# Properties predicted by machine learning for known or invented materials (not calculations)

Formula  Space group  Functional  Remark  Maximum zone-center phonon frequency (no LO-TO splitting) [cm^-1]
Fe4MnGe  Cmmm, orthorhombic  ML-r2SCAN  without LO-TO splitting  300
SnHfCaBaO6  F-43m, cubic  ML-r2SCAN  without LO-TO splitting  813
USm2Se5  Pnma, orthorhombic  ML-r2SCAN+rVV10  without LO-TO splitting  218
TmAgS2  Cmc21  ML-r2SCAN  without LO-TO splitting  324
Ca3TaVSiO10  C2/m  ML-B3LYP  without LO-TO splitting  1043
BaGaGe3Sb2Ir5  R3, rhombohedral  ML-r2SCAN  without LO-TO splitting  280
Re16NpTh3Sb48  Im-3, cubic  ML-r2SCAN  without LO-TO splitting  227
Zr3NpN6  R-3, rhombohedral  ML-r2SCAN  without LO-TO splitting  759
ZnY2Te4  Fd-3m, cubic  ML-r2SCAN+rVV10  without LO-TO splitting  203
SrSiTeO6  P312  ML-r2SCAN  without LO-TO splitting  775
double perovskite MoYSr2O6  -  ML-r2SCAN  without LO-TO splitting  777
C33H34BLiN2O6  P1, triclinic  ML-r2SCAN+rVV10  without LO-TO splitting  3256